Properties predicted by machine learning for materials that may not exist (not first-principles results):

LiAg2VO4 (space group Cmce) was studied in ML-r²SCAN, where its static dielectric constant equals 10.0.
CaMgTi8Ni2O20 (space group Cc) was studied in ML-r2SCAN+U and HSE06, where its static dielectric constant equals 29.9.
Within ML-HSE06+D3, TiMnS3 (space group Pnma) is found to have a static dielectric constant of 52.1.
Within ML-r2SCAN and r2SCAN+rVV10, CuInSnC4 (space group I-4) is found to have a static dielectric constant of 17.0.
Ba2GeO3(CN2) (space group P-62m) was studied in ML-PBE0, where its static dielectric constant equals 9.7.
Within ML-r²SCAN, CsPaGeO5 (space group C2/c) is found to have a static dielectric constant of 12.9.
Within ML-r2SCAN0, NaBa4Al2B8O18Cl3 (space group P42nm) is found to have a static dielectric constant of 7.2.
Within ML-r²SCAN, Ge3Pt2SeO12 (space group P312) is found to have a static dielectric constant of 13.9.
Within ML-r²SCAN, Y2Mo3O12 (space group P-421m) is found to have a static dielectric constant of 8.4.
Ga5Cr3O12 (space group P21/m) was studied in ML-r2SCAN, with HSE06's ε∞, where its static dielectric constant equals 10.2.
Within ML-r²SCAN, neodymium disilicate (space group P41212) is found to have a static dielectric constant of 10.7.
Mg8Cd8O15S (space group P21/m) was studied in ML-r²SCAN, where its static dielectric constant equals 16.7.
Ag3PO4 (space group R3) was studied in ML-r2SCAN+U, with HSE06's ε∞, where its static dielectric constant equals 9.8.
Within ML-r2SCAN and HSE06, Zr2V2O7(O2) (space group Pmc21) is found to have a static dielectric constant of 19.9.
CaGeOF4 (space group Pbcm) was studied in ML-r²SCAN, where its static dielectric constant equals 7.1.
Within ML-PBEsol+U, BaTi2(P2O7)2 (space group C2/c) is found to have a static dielectric constant of 9.7.
Within ML-r2SCAN+U and HSE06, CoNiP2O7 (space group P-1) is found to have a static dielectric constant of 7.6.
Co2Si3Te3 (space group R-3) was studied in ML-r²SCAN, where its static dielectric constant equals 26.3.
Within ML-r²SCAN, Cs3ZrOF5 (space group I4mm) is found to have a static dielectric constant of 8.5.
Within ML-r²SCAN, SrGeO2 (space group P4/n) is found to have a static dielectric constant of 11.4.
Ag4GeTe2Se5 (space group P-1) was studied in ML-r2SCAN+rVV10, where its static dielectric constant equals 17.5.
Zr15GeO32 (space group P1) was studied in ML-r²SCAN, where its static dielectric constant equals 22.5.
Ge4O9 (space group R-3) was studied in ML-r2SCAN and r2SCAN+rVV10, where its static dielectric constant equals 8.8.
Within ML-r2SCAN+U and HSE06, orthorhombic Nd2NiO4 (space group Cmce) is found to have a static dielectric constant of 29.2.